Compound & Symmetry & System & Method & Specific surface energy [J m⁻²] \\
\hline
trigonal Ba$_8$Pt$_8$WTe$_7$O$_{48}$(11$\bar{2}$0) & No. 149 & - & ML-DFT-r2SCAN & 1.33 \\
tetragonal intermetallic Sc$_2$Pd$_5$Ag(110) & No. 139 & - & ML-DFT-r2SCAN & 1.71 \\
triclinic Au$_3$Ga(PO$_2$)$_4$(PO$_3$)$_{16}$(1$\bar{2}$0) & No. 2 & - & ML-r²SCAN+rVV10 & 0.51 \\
rhombohedral tin niobium oxide SnNb$_2$O$_6$(11$\bar{2}$6) & No. 160 & - & ML-DFT-r2SCAN & 0.73 \\
rhombohedral magnesium palladium silicide Mg$_2$Pd$_3$Si(11$\bar{2}$9) & No. 166 & - & ML-DFT-r2SCAN & 1.42 \\
monoclinic ordered Mg$_{0.75}$Hg$_{0.25}$O(31$\bar{3}$) & No. 8 & - & ML-DFT-r2SCAN & 1.06 \\
hexagonal hafnium scandium boride HfScB$_4$(0001) & No. 191 & - & ML-DFT-PBEsol & 3.55 \\
orthorhombic intermetallic ZrGa$_2$(111) & No. 63 & - & ML-DFT-r2SCAN & 1.44 \\
BaRuZn2Ge & P4/mmm & (103) surface & ML-DFT-r2SCAN & 1.02 \\
monoclinic scandium yttrium oxide ScYO$_3$(11$\bar{1}$) & No. 15 & - & ML-DFT-r2SCAN & 1.30 \\
Nb3Os2Pt3 & P42/n & (001) surface & ML-DFT-r2SCAN & 2.52 \\
rhombohedral SrLi$_4$MgNi$_2$F$_{12}$(0001) & No. 146 & - & ML-r²SCAN+U+rVV10 & 0.73 \\